# Learned estimates of DFT results for known or invented materials (not first-principles results)

We ran ML-r2SCAN meta-GGA on the LuSi/diamond(111) interface and found that its interface energy is 3.09 J/m².
When the GdB<sub>6</sub>/diamond(110) interface is calculated with ML-r2SCAN meta-GGA, the interface energy is 4.04 J/m².
When the TaB<sub>2</sub>/6H-SiC(000-1) interface is calculated with ML-r2SCAN meta-GGA, the interface energy is 1.29 J/m².
We ran ML-r2SCAN meta-GGA on the VSn<sub>2</sub>/AlAs(001) interface and found that its interface energy is 0.90 J/m².
When the Pd<sub>3</sub>Pb/In<sub>2</sub>AsP(110) interface is calculated with ML-r2SCAN meta-GGA, the interface energy is 0.14 J/m².
When the Ta<sub>5</sub>Si<sub>3</sub>/In<sub>2</sub>AsP(001) interface is calculated with ML-r2SCAN meta-GGA, the interface energy is 0.97 J/m².
We ran ML-r2SCAN meta-GGA on the ZrMo<sub>2</sub>/GaP(110) interface and found that its interface energy is -0.06 J/m².
We ran ML-r2SCAN meta-GGA on the TaCr<sub>2</sub>/InAlP<sub>2</sub>(110) interface and found that its interface energy is 0.86 J/m².
We ran ML-r2SCAN meta-GGA on the Pd<sub>3</sub>Pb/GaP(110) interface and found that its interface energy is 0.35 J/m².
We ran ML-r2SCAN meta-GGA on the Sc<sub>3</sub>CoC<sub>4</sub>/Si(001) interface, with Al segregated at the interface and found that its interface energy is 0.38 J/m².
When Cr3Si on Ga2AsSb(110) is calculated with ML-r2SCAN meta-GGA, the interface energy is 1.99 J/m².
When the CuAl<sub>2</sub>/β-Ga<sub>2</sub>O<sub>3</sub>(100) interface is calculated with ML-r2SCAN meta-GGA, the interface energy is -3.12 J/m².
When LuB2 on Si(110), with segregated P is calculated with ML-r2SCAN meta-GGA, the interface energy is 0.87 J/m².
We ran ML-r2SCAN meta-GGA on CoGa on InGaAs2(001) and found that its interface energy is 0.90 J/m².
We ran ML-r2SCAN meta-GGA on Sn4As3 on InAlP2(001) and found that its interface energy is 0.47 J/m².
When Rh2Sb on Si(111), with segregated Se is calculated with ML-r2SCAN meta-GGA, the interface energy is -0.75 J/m².